# Output of a DFT surrogate (not calculations)

1. NiV2O4 (I41/a), Ni migration by the vacancy mechanism, charge: 2, path: the easiest: ML-r2SCAN+U on a learned potential's paths migration barrier 0.67 eV
2. Na₈As₂Te (P4/mmm): an ML model of an optimally tuned hybrid with spin-orbit coupling estimated band gap 1.54 eV
3. niobium disulfide/ML molybdenum disulfide: ML-r2SCAN+rVV10 unrelaxed work of separation 0.32 J/m²
4. Ra₃Be₆ZnSi₆P₈ (I4₁/amd): ML-HSE estimated band gap 0.40 eV
5. Ti₆Pd₅Zn (R3̄m): ML-r²SCAN formation energy -0.46 eV/atom
6. Al₁₁O₁₅N (P1), Br at the O position: ML-HSE (remark: further charges may be stable) transition level above valence band (+1/0) 5.44 eV
7. Ca₂LaBiO₆ (P2₁/c): ML-GW (G0W0 from r2SCAN) estimated band gap 4.09 eV
8. NbRh₄Pd(151) slab (Cmmm): ML-r²SCAN surface energy 2.31 J/m2
9. SrCa₂Pb₄S₇ (I4/mmm): ML-r2SCAN+rVV10 electron effective mass 0.245 m_e
10. LaIn₃O₆(111) slab (Ia3̄), from the bulk band edges: ML-r²SCAN ionization potential 6.16 eV
11. In₀.₁₂₅Ga₀.₈₇₅As₀.₂₅Sb₀.₇₅/Cd₀.₄₃₇₅Zn₀.₅₆₂₅Se heterojunction, pseudomorphic on InP(110): ML-HSE06+SOC (remark: this method failed a lab check) hole barrier from the first layer into the second 1.63 eV
12. Ga₀.₅₆₂₅Al₀.₄₃₇₅Sb/In₀.₅₆₂₅Ga₀.₄₃₇₅As₀.₃₁₂₅Sb₀.₆₈₇₅ heterojunction, pseudomorphic on In₀.₆Ga₀.₄As(001): ML-HSE06+SOC (remark: this method failed a lab check) electron barrier from the first layer into the second -0.58 eV
13. BaFeSn2F8 (P-1): ML-r2SCAN+U (remark: without LO-TO splitting) highest zone-center phonon 452 cm-1
14. AgAc₂S₃Cl (P2₁/m): ML-r²SCAN hole mass 1.04 m_e
15. Sr₂La₂C₃(101̄4) slab (R3̄m): ML-r2SCAN+rVV10 surface energy 0.61 J/m2
16. a-Si₀.₆₅Al₀.₂₅La₀.₁O₁.₈₂₅: ML-r²SCAN (remark: a learned potential made the glass) formation energy -3.04 eV/atom